These notes report only estimates from a machine-learned model of what the named methods would give, not calculations or measurements. Some random noise has been added.

The ML-estimated r2SCAN+rVV10 interfacial work of separation for Cd(0001) in contact with rock salt-type HfC(001) across an interface containing Zr at an areal density of 10.3 nm^-2 (remark: this method has passed no lab check, and failed one on pairs that react) is 2.84 J/m2.
When an overlayer of Sn(100) on fluorite-type CoSi2(111) with F impurities at 9.8e14 cm⁻² at the buried interface (remark: this method has passed no lab check, and failed one on pairs that react) is treated with ML-estimated r2SCAN+rVV10, the work of adhesion (energy per area to part the interface into relaxed surfaces, leaving the impurity where the energy is lower) is 0.4 J/m².
The ML-estimated r2SCAN+rVV10 data give the impurity-modified work of separation for the TiN(001)/rock salt-type NaCl(001) boundary decorated with F impurities at 5.2e14 cm⁻² (remark: this method failed a lab check: a work of adhesion's change between two substrates) as 0.6 J/m2.
[ML-estimated HSE06] The interstitial binding energy (relative to the existing neutral cluster and a distant neutral interstitial, positive if bound) for a single Ta interstitial trapped by the vacancy-dopant cluster Bi3V in silicon is 1.19 eV.
Question: For ErZn12 on SiGe(110) with substitutional N on the Si site at the interface (remark: an idealized interface), what is the segregation energy (final minus initial energy as the dopant leaves the semiconductor interior for the best interface site) in ML-estimated r2SCAN? Answer: about -1.9 eV.
For the Zr_Ga substitutional defect next to S on the O sublattice in crystalline InGaZnO4, with Ga and Zn ordered in rows, ML-estimated HSE06 gives the defect-pair binding energy (all species neutral, positive for attraction) as about -0.3 eV.
Entry for an interface holding B at 2/3 monolayer coverage between W(110) and monazite-type LaPO4(010) (remark: not checked against measurements): ML-estimated r2SCAN relaxed work of adhesion = 0.5 J/m².
ML-estimated r2SCAN+rVV10 puts the interfacial work of separation for Ti(0001) in contact with YF3(001) (β-YF3 structure) across an interface containing 3.4 N atoms per square nanometre (remark: this method failed a lab check: a work of adhesion's change between two substrates) at about 1.3 J/m².
If ML-estimated r2SCAN is used for a substitutional S atom at the interface between NiSb (NiAs type) and Si(001) (remark: an idealized interface), the resulting best-site segregation energy is -1.7 eV.
When the ZrW2/Si(001) heterointerface hosting substitutional Se (remark: an idealized interface) is treated with ML-estimated r2SCAN, the interfacial segregation energy (energy at the preferred interface site, taking the semiconductor interior as zero) is about -1.9 eV.
